## CaGe/Ge (111) Schottky junction
ML-r2SCAN with HSE06 band edges results
remark: this method failed a lab check
ΦBn: 0.62 eV

## Ti2N on GaN(0001)
ML-r2SCAN with HSE06 band edges results
remark: this method failed a lab check
ΦBn: 0.71 eV

## Rh2P/BeTe (001) Schottky junction
ML-r2SCAN with HSE06 band edges results
remark: this method failed a lab check
ΦBn: 2.04 eV

## VRh on 6H-SiC(000-1)
ML-r2SCAN with HSE06 band edges results
remark: this method failed a lab check
ΦBn: 1.03 eV

## Hf5Si3/Si (111) Schottky junction, with Be segregated at the interface
ML-r2SCAN with HSE06 band edges results
remark: this method failed a lab check
ΦBn: 0.45 eV

## α-FeSi2 on AlN(000-1)
ML-r2SCAN with HSE06 band edges results
remark: this method failed a lab check
ΦBn: 1.00 eV

## HfSn/Si (001) Schottky junction
ML-r2SCAN with HSE06 band edges results
remark: this method failed a lab check
ΦBn: 0.29 eV

## CrP2 on SiGe(110)
ML-r2SCAN with HSE06 band edges results
remark: this method failed a lab check
ΦBn: 0.60 eV

## NiB/CdZnTe2 (001) Schottky junction
ML-r2SCAN with HSE06 band edges results
remark: this method failed a lab check
ΦBn: 0.70 eV

## Sc5Sn3/GaAs (110) Schottky junction
ML-r2SCAN with HSE06 band edges results
remark: this method failed a lab check
ΦBn: 0.44 eV

## ZrB2/Si (110) Schottky junction, with Hf segregated at the interface
ML-r2SCAN with HSE06 band edges results
remark: this method failed a lab check
ΦBn: 0.41 eV

## Y5Sn3/Si (111) Schottky junction
ML-r2SCAN with HSE06 band edges results
remark: this method failed a lab check
ΦBn: 0.28 eV